Estimated by a model fitted to DFT

spinel cobalt(II,III) oxide (111) with an orthorhombic magnesium orthosilicate (100) overlayer
functional: ML-r2SCAN+rVV10
work of separation (WoS): 1.87 J m-2

cubic HfRu (110) with a tetragonal Zr2Ni (211) overlayer
functional: ML-r2SCAN+rVV10
work of separation (WoS): 4.15 J m-2